Rough figures, taken from calculations and perturbed at random.

If you need the hole barrier from the first layer into the second for the In₀.₀₆₂₅Ga₀.₉₃₇₅As₀.₈₇₅P₀.₁₂₅/GaAs₁₋ₓSbₓ (x = 0.1875) interface (substrate: GaAs(110)), approximate HSE06 + SOC gives about -0.5 eV.
The approximate r2SCAN number for the binding energy (positive if they attract) (Mg_Si(+1) + Ti_Si(0) → Mg_Si–Ti_Si(+1)) of Mg_Si–Ti_Si in 4H-silicon carbide is about -0.5 eV.
Result for Sb₃Be on top of a-ZrO₂ (remark: a learned potential made the glass), approximate r2SCAN level, unrelaxed work of separation: about 1.7 J/m².
This section concerns Sn diffusing interstitially in wurtzite gallium nitride (P6₃mc, doubly positive), whose upper bound on the migration barrier (in all three dimensions) in approximate r2SCAN is 2.04 eV.
The conduction band offset (Ge less Si0.25Ge0.75) that approximate HSE06 assigns to the interface of Ge on Si0.25Ge0.75(001) (remark: the alloy is an ordered stand-in) is about 0.19 eV.
The binding energy (positive if they attract) (Ga_Ge(-1) + In_Ge(-1) + h⁺ → Ga_Ge–In_Ge(-1)) that approximate HSE06 assigns to Ga_Ge–In_Ge in germanium-I is about 0.01 eV.
At the approximate HSE06 level, the binding energy (positive if they attract) (Bi_Ge(+1) + O_i(0) + 2 e⁻ → Bi_Ge–O_i(-1)) for Bi_Ge–Oᵢ in germanium-I (remark: the host may rearrange around Bi_Ge–O_i(-1)) is -0.41 eV.
The approximate HSE06 result for the transition level above valence band (0/-1) of Al_Y–v_O in cubic yttrium oxide is 5.1 eV.
Estimated energy relative to the main interface site (in place of As, in the interior of In0.5Al0.5As) for antimony substituted for arsenic or phosphorus at the interface between In₀.₅Al₀.₅As and the InP(001) substrate (sheet concentration of 1.43×10¹⁴ atoms/cm²) (approximate r2SCAN): about 0.03 eV.
For Pt-vacancy-assisted migration of Pt-site Pd in fcc platinum (Fm-3m), approximate r2SCAN gives the activation energy of diffusion as about 2.0 eV.
The table lists the approximate HSE06 segregation energy (from the interior of Si) for the Si₀.₅Ge₀.₅/Si(001) heterojunction with Cu incorporated interstitially at the interface (sheet concentration of 1.69×10¹⁴ atoms/cm²) (remark: another sort of site lies lower; the alloy is an ordered stand-in) as 0.0 eV.
Note that the approximate HSE06 energy relative to the main interface site (in place of Si, in the interior of Si0.75Ge0.25) for thallium occupying Ge or Si lattice sites at the interface of Si₀.₇₅Ge₀.₂₅ on (001)-oriented silicon (sheet concentration of 1.69×10¹⁴ atoms/cm²) (remark: the alloy is an ordered stand-in) is -0.06 eV.
